These calculated values have been blurred a little, so none is exact.

With the approximate r2SCAN (Ansatz, on VASP's structure) functional, the change in electron Schottky barrier height for the boron interstitial at site 1 (1 Co and 3 Si neighbours) in an amorphous Co0.50Si0.50 contact layer on silicon (sample 1) works out to -0.07 eV.
For the change in electron Schottky barrier height for substitutional C on Ge site 1 (3 Ni and 2 Ge neighbors) in the film of the amorphous Ni0.50Ge0.50/Ge contact (sample 3), the approximate r2SCAN (VASP, relaxed) value is 0.08 eV.
What does approximate r2SCAN (VASP, unrelaxed, k points: 2, spin orbit: False) give for the change in electron Schottky barrier height of sample 2 of the junction between Si0.5Ge0.5 and amorphous Ni0.50(Si,Ge)0.50 with Sn in place of Ge (atomic layer 1, site 3, first coordination shell: 1 Ni, 1 Ge, 2 Si)? about 0.13 eV.
For B for Si in plane 5 (site 4, with 4 Si as neighbours) at a contact of amorphous Ti0.50Si0.50 on Si, sample 1, approximate r2SCAN (VASP, relaxed) gives the change in electron Schottky barrier height as about 0.93 eV.
The approximate r2SCAN (VASP, relaxed) data give the change in electron Schottky barrier height for B at void site 1 (no neighbors) in the film of an a-Ti0.50Si0.50/Si contact (sample 8) as about 0.1 eV.
The predicted change in electron Schottky barrier height for Se in a void of the film (site 3, with 3 Ti, 1 Ge and 3 Si as neighbours) at a contact of amorphous Ti0.50(Si,Ge)0.50 on Si0.5Ge0.5, sample 10, using approximate HSE06 + SOC, is about -0.2 eV.
Within the approximate r2SCAN (VASP, relaxed) approximation, the change in electron Schottky barrier height for Sb for Si in the film (site 7, with 4 Ti, 2 Ge and 2 Si as neighbours) at a contact of amorphous Ti0.33(Si,Ge)0.67 on Si0.5Ge0.5, sample 4 takes the value -0.07 eV.
This section concerns the As-for-Si substitution at plane 2, site 1 (4-fold coordinated by Si) in a-Co0.50Si0.50-on-Si contact sample 2, whose change in electron Schottky barrier height in approximate HSE06 + SOC is -0.4 eV.
Note that the approximate HSE06 + SOC change in electron Schottky barrier height for the arsenic interstitial at site 3 (4 Ti and 4 Si neighbours) in an amorphous Ti0.50Si0.50 contact layer on silicon (sample 17) is 0.1 eV.
The table lists the approximate r2SCAN (Ansatz, on VASP's structure) change in electron Schottky barrier height for C for Ge in plane 5 (site 3, with 3 Ge and 1 Si as neighbours) at a contact of amorphous Ti0.50(Si,Ge)0.50 on Si0.5Ge0.5, sample 9 as -0.01 eV.
The approximate HSE06 (VASP, unrelaxed) change in electron Schottky barrier height for Al for Ge in the film (site 6, with 7 Ti and 2 Si as neighbours) at a contact of amorphous Ti0.62(Si,Ge)0.38 on Si0.5Ge0.5, sample 4 is -0.10 eV.
Approximate HSE06 + SOC | Sb for Si in the film (site 6, with 4 Ti, 1 Ge and 1 Si as neighbours) at a contact of amorphous Ti0.50(Si,Ge)0.50 on Si0.5Ge0.5, sample 12 | change in electron Schottky barrier height | about -0.02 eV
The approximate HSE06 + SOC number for the change in electron Schottky barrier height of Se for Si in the film (site 5, with 6 Ti and 2 Si as neighbours) at a contact of amorphous Ti0.50Si0.50 on Si, wide sample 4 is about 0.07 eV.
System: substitutional Sn on Si site 1 (6 Ti and 2 Si neighbors) in the film of the amorphous Ti0.50Si0.50/Si contact (sample 11); functional: approximate HSE06 (Ansatz, unrelaxed); change in electron Schottky barrier height: about 0.0 eV.
For P for Si in plane 2 (site 2, with 4 Si as neighbours) at a contact of amorphous Ni0.50Si0.50 on Si, sample 2, the change in electron Schottky barrier height expected from approximate r2SCAN (VASP, unrelaxed, k points: 4) is -0.6 eV.
The approximate HSE06 + SOC change in electron Schottky barrier height for the In_Si point defect in layer 1 of Si0.5Ge0.5/a-Ti0.62(Si,Ge)0.38 interface sample 3 (site 1, coordination environment: 3 Ti, 2 Ge, 1 Si) is about -0.09 eV.
For the change in electron Schottky barrier height for Sb for Si in the film (site 2, with 3 Ti and 2 Si as neighbours) at a contact of amorphous Ti0.33Si0.67 on Si, sample 3, the approximate r2SCAN (VASP, relaxed, spin orbit: False) value is about -0.1 eV.
With the approximate HSE06 (VASP, unrelaxed) functional, the change in electron Schottky barrier height for S_Si in the amorphous layer of the a-Ti0.50(Si,Ge)0.50/Si0.5Ge0.5 contact (wide sample 1, site 1, neighbors: 3 Ge + 1 Si) works out to -0.26 eV.
